Machine-learning estimates, not calculations

Q: What does surrogate r2SCAN+rVV10 give for trigonal AlPO₄ (0001) covered by Co2Si-type Ni₂Ge (101) (remark: this method failed a lab check: work of separation)?
A: The work of separation is 1.22 J/m².

Task: estimate the surrogate r2SCAN+rVV10 result for Cmcm Hf3AlN(001) on P63/mmc MnSb(10-10).
Answer: work of separation 2.47 J/m²

Task: estimate the surrogate r2SCAN+rVV10 result for L12 VRh₃ (110) covered by fcc Cu (110).
Answer: work of separation 3.96 J/m²

Q: What does surrogate r2SCAN+rVV10 give for cubic CdSe (100) covered by NaCl-type ThSe (100) (remark: this method failed a lab check: work of separation)?
A: The work of separation is 1.17 J/m².

Task: estimate the surrogate r2SCAN+rVV10 result for cubic SrHg (100) covered by orthorhombic Ir₂Si (001).
Answer: work of separation 2.86 J/m²

Q: What does surrogate r2SCAN+rVV10 give for Im-3m Na(110) on Fm-3m TaC(100)?
A: The work of separation is 1.01 J/m².

Task: estimate the surrogate r2SCAN+rVV10 result for R-3m NaYS2(0001) on P-3m1 AgScSe2(0001).
Answer: work of separation 1.41 J/m²

Task: estimate the surrogate r2SCAN+rVV10 result for rhombohedral RbTmO₂ (0001) covered by cubic La (110) (remark: this method failed a lab check: work of separation).
Answer: work of separation 0.27 J/m²